GaTa2O6 (C2/c), at 300 K / ML-r²SCAN+U / isotopically pure lattice thermal conductivity: 4.1 W/(m K)
rhombohedral Tm5Lu3O12 (R-3, #148), temperature: 300 K / ML-r2SCAN meta-GGA / isotopically pure lattice thermal conductivity: 12.1 W/(m K)
Na6O(AsO4)Cl (P-1), at 300 K / ML-r2SCAN meta-GGA / isotopically pure lattice thermal conductivity: 1.44 W/(m K)
PmTaS4 (Pmn21), at 300 K / ML-r2SCAN meta-GGA / isotopically pure lattice thermal conductivity: 2.68 W/(m K)
triclinic Ag2ZnGeTeS3 (P1, #1), temperature: 300 / ML-r2SCAN meta-GGA / mean lattice thermal conductivity with one isotope of each element at 300 K by the Boltzmann equation in r2SCAN: 0.66 W/(m K)
monoclinic Sc2Cr2AsP3O16 (C2/m, #12), temperature: 300 K / ML-r2SCAN meta-GGA / isotopically pure lattice thermal conductivity: 8.3 W/(m K)
triclinic Ag2CdSnTe3S (P-1, #2) / ML-r2SCAN meta-GGA / mean lattice thermal conductivity with one isotope of each element at 300 K by the Boltzmann equation in r2SCAN: 0.64 W/(m K)
triclinic LiAc2AgO4 (P-1, #2), temperature: 300 K / ML-r2SCAN meta-GGA / isotopically pure lattice thermal conductivity: 2.70 W/(m K)
orthorhombic SrSiAsP2 (Pna2_1, #33), temperature: 300 / ML-r2SCAN meta-GGA / mean lattice thermal conductivity with one isotope of each element at 300 K by the Boltzmann equation in r2SCAN: 1.93 W/(m K)
monoclinic Ti6O11(OLi)2 (C2/m, #12), temperature: 300 K / ML-r2SCAN meta-GGA / isotopically pure lattice thermal conductivity: 4.4 W/(m K)
rhombohedral silver antimonate (AgSbO3) (R3c, #161) / ML-r2SCAN meta-GGA / mean lattice thermal conductivity with one isotope of each element at 300 K by the Boltzmann equation in r2SCAN: 3.9 W/(m K)
hexagonal FrBaSnNbO6 (P6_3mc, #186) / ML-r2SCAN meta-GGA / mean lattice thermal conductivity with one isotope of each element at 300 K by the Boltzmann equation in r2SCAN: 2.57 W/(m K)
hexagonal Be4Al4Te3As4Se (P6_3mc, #186), temperature: 300 K / ML-r²SCAN+rVV10 / isotopically pure lattice thermal conductivity: 39 W/(m K)
monoclinic Sr2ScTaS6 (P2_1/c, #14) / ML-r2SCAN meta-GGA / mean lattice thermal conductivity with one isotope of each element at 300 K by the Boltzmann equation in r2SCAN: 1.74 W/(m K)
monoclinic LiAg2Bi2SbTe4Se2 (P2_1, #4), temperature: 300 / ML-r2SCAN meta-GGA / mean lattice thermal conductivity with one isotope of each element at 300 K by the Boltzmann equation in r2SCAN: 0.48 W/(m K)
triclinic As6O6S2 (P-1, #2), temperature: 300 K / ML-r2SCAN meta-GGA / isotopically pure lattice thermal conductivity: 1.10 W/(m K)
monoclinic ScNiRhO6 (C2, #5), temperature: 300 K / ML-r²SCAN+U / isotopically pure lattice thermal conductivity: 9.7 W/(m K)
CeWO4(SO3) (P21/c), at 300 K / ML-r2SCAN meta-GGA / isotopically pure lattice thermal conductivity: 1.36 W/(m K)
tetragonal CaPb4Se5 (P4/nmm, #129) / ML-r2SCAN meta-GGA / mean lattice thermal conductivity with one isotope of each element at 300 K by the Boltzmann equation in r2SCAN: 1.43 W/(m K)
Rb2HfTe3 (C2/c), temperature: 300 / ML-r²SCAN+rVV10 / mean lattice thermal conductivity with one isotope of each element at 300 K by the Boltzmann equation in r2SCAN: 0.43 W/(m K)
monoclinic RbNdAg2S3O12 (Cm, #8), temperature: 300 K / ML-r2SCAN meta-GGA / isotopically pure lattice thermal conductivity: 0.72 W/(m K)
orthorhombic silicon nitride (Si3N4) (Imma, #74), temperature: 300 K / ML-r2SCAN meta-GGA / isotopically pure lattice thermal conductivity: 136 W/(m K)
monoclinic Ca6Ge2As3PS2 (Cc, #9), temperature: 300 K / ML-r²SCAN+rVV10 / isotopically pure lattice thermal conductivity: 2.27 W/(m K)
hexagonal Ba5O(NbO4)3 (P6_3/m, #176), temperature: 300 K / ML-r2SCAN meta-GGA / isotopically pure lattice thermal conductivity: 1.17 W/(m K)
rhombohedral InGaO3 (R3c, #161), temperature: 300 K / ML-r2SCAN meta-GGA / isotopically pure lattice thermal conductivity: 10.6 W/(m K)
triclinic ZnBeI4 (P-1, #2), temperature: 300 K / ML-r²SCAN+rVV10 / isotopically pure lattice thermal conductivity: 0.53 W/(m K)
triclinic BaCaFe(PO4)2 (P-1, #2), temperature: 300 K / ML-r²SCAN+U / isotopically pure lattice thermal conductivity: 1.82 W/(m K)
trigonal CaAgAlAs2 (P3m1, #156), temperature: 300 / ML-r²SCAN+rVV10 / mean lattice thermal conductivity with one isotope of each element at 300 K by the Boltzmann equation in r2SCAN: 2.20 W/(m K)
rhombohedral La3Sc9Ge2Se21S (R-3, #148) / ML-r²SCAN+rVV10 / mean lattice thermal conductivity with one isotope of each element at 300 K by the Boltzmann equation in r2SCAN: 1.01 W/(m K)
triclinic Sr3Ge2O7 (P-1, #2), temperature: 300 / ML-r2SCAN meta-GGA / mean lattice thermal conductivity with one isotope of each element at 300 K by the Boltzmann equation in r2SCAN: 1.50 W/(m K)
monoclinic NbSnTe (P2_1/c, #14), temperature: 300 K / ML-r2SCAN meta-GGA / isotopically pure lattice thermal conductivity: 9.8 W/(m K)
rhombohedral Zn2Ga2O5 (R3m, #160), temperature: 300 K / ML-r2SCAN meta-GGA / isotopically pure lattice thermal conductivity: 10.5 W/(m K)